Estimates, from a fitted model

# ML-estimated modulus of elasticity [GPa]; ML-estimated formation enthalpy [eV/atom]; ML-estimated Debye temperature θ_D [K]; ML-estimated polycrystalline bulk modulus [GPa]
Fe0.03Cr0.97CoNi is 237 -0.01 485 190
Fe$_2$CuSi is 199 -0.17 441 176
Ta3Si2 [P4/mbm] is 321 -0.57 403 223
Ba$_{0.92}$Ni$_4$Sb$_{8.2}$Sn$_{3.8}$ is 109 -0.32 264 79
MoNbFe is 246 -0.08 401 235
ReCoAu$_2$ is 169 0.22 221 215
Hf$_3$Zr$_2$O$_3$N$_2$ is 324 -2.6 452 234
LiCa$_2$ReO$_6$ [I4/m] is 133 -2.5 432 103
Tb4Rh2O9 is 171 -2.9 383 159
Gd$_2$Yb$_2$Ge$_6$B$_2$O$_{21}$ is 154 -2.7 447 138
Sr$_2$GdCu$_3$O$_7$ is 166 -2.1 417 117
Fe4Ge4N2O9 is 126 -1.5 436 111
Ni$_{0.19}$Au$_{0.81}$ is 104 0.03 190 172
CaCu0.9Sr0.1As2O7 is 93 -1.9 409 66
Cd$_2$H$_8$C$_5$N$_4$ is 23.2 0.02 253 17.2
Co$_4$Sn$_{3.79}$Sb$_{8.21}$ is 123 -0.15 271 87